* Ta2Te3 (C2/m): ML-r2SCAN+rVV10 (remark: without LO-TO splitting) highest optical phonon frequency at Γ 224 cm-1
* Nb(110) in contact with BiOCl(001): ML-r2SCAN+rVV10 with HSE06 band edges n-type SBH -0.09 eV